Estimates, from a fitted model

# ML-estimated E_g [electron volts]; ML-estimated elastic modulus E [gigapascals]; ML-estimated melting point [K]
Ru0.98Pt0.02I2O, 0.57 47 864
O$_3$Sc$_{0.4}$Yb$_{1.6}$, 4.6 190 2617
Dy(InO$_2$)$_3$, 3.2 170 2227
Ca$_{3.996}$Eu$_{0.004}$La$_{14}$O$_{25}$ (Pmma, No. 51), 5.1 140 2439
InP$_{0.91}$Sb$_{0.09}$, 1.1 80 1195
CsAu$_{0.8}$K$_{0.2}$Br$_3$, 1.6 16 709
CuAl$_{0.16}$Ga$_{0.84}$Te$_2$, 1.4 64 1107
HfSc$_2$O$_5$, 5.4 210 2625
Cl$_6$CsScTl$_2$ (Fm$\bar{3}$m, No. 225), 4.1 24 887
NiBi2I2O11, 2.5 110 1063
Cr$_{0.5}$S$_{0.5}$FeBi$_2$O$_6$, 1.8 79 1209
LaSb$_2$BrO$_4$, 2.2 80 1283
Zn2IrO3F2, 1.6 120 1305
Li$_2$TiTeSe$_{1.8}$O$_{4.2}$, 2.3 70 995
AgFe$_{0.95}$Sr$_{0.05}$O$_2$, 1.8 100 1454
Zr$_{0.92}$Hf$_{0.08}$Ag$_2$S$_3$, 1.6 50 1238
Ba$_3$Er$_2$(PSe$_4$)$_4$, 2.2 37 1183
NaTe$_2$O$_6$, 2.6 120 1216
EuCuAsSe4, 1.0 43 952
AgErTe$_2$, 1.2 56 1354
CsTiBO$_4$, 3.7 90 1301
Na$_2$ZnSn$_3$S$_8$, 2.4 38 952
Cu$_{0.78}$In$_{0.1}$Ga$_{0.9}$Se$_2$ (I$\bar{4}$2d, No. 122), 1.5 73 1288
BiSb$_3$(GeO$_4$)$_3$, 3.6 79 1190